Crystal; Functional; Remark; n-type Schottky barrier [eV]
Sc(0001)/ML α-In2Se3 (tetrahedral In down) junction; ML-r2SCAN+rVV10 with HSE06 band edges; this method failed a lab check; 0.42
Tl(0001)/ML WSSe (S side down) junction; ML-r2SCAN+rVV10 with HSE06 band edges; this method failed a lab check; 0.21
HfSiS/ML HfS2 junction; ML-r2SCAN+rVV10 with HSE06 band edges; this method failed a lab check; 0.25
Co(0001)/ML PdS2 junction; ML-r2SCAN+rVV10 with HSE06 band edges; this method failed a lab check; 0.76
monolayer phosphorene on Bi(0001); ML-r2SCAN+rVV10 with HSE06 band edges; this method failed a lab check; 0.48
monolayer h-BN on TiTe2; ML-r2SCAN+rVV10 with HSE06 band edges; this method failed a lab check; 3.83
monolayer SnS2 on MoSi2(110); ML-r2SCAN+rVV10 with HSE06 band edges; this method failed a lab check; 0.32
Mg(0001)/ML MoSSe (S side down) junction; ML-r2SCAN+rVV10 with HSE06 band edges; this method failed a lab check; 0.30
monolayer BiOI on WSi2(110); ML-r2SCAN+rVV10 with HSE06 band edges; this method failed a lab check; -0.58
Cu(100)/ML BiOCl junction; ML-r2SCAN+rVV10 with HSE06 band edges; this method failed a lab check; -0.37
WSi2(110)/ML phosphorene junction; ML-r2SCAN+rVV10 with HSE06 band edges; this method failed a lab check; 0.50
PdTe2/ML PtSe2 junction; ML-r2SCAN+rVV10 with HSE06 band edges; this method failed a lab check; 0.75
Bi(01-12)/ML BiOBr junction; ML-r2SCAN+rVV10 with HSE06 band edges; this method failed a lab check; -0.34
Ru(10-10)/ML Bi2Te3 junction; ML-r2SCAN+rVV10 with HSE06 band edges; this method failed a lab check; -0.52
Sn(101)/ML PtSe2 junction; ML-r2SCAN+rVV10 with HSE06 band edges; this method failed a lab check; 0.73
Sb(01-12)/ML WS2 junction; ML-r2SCAN+rVV10 with HSE06 band edges; this method failed a lab check; 0.52